Machine-learning estimates, not calculations

[ML-predicted r2SCAN+rVV10] Fm-3m PbF2(110) on Pnma SrSnO3(001): work of separation per unit area = 0.97 J m-2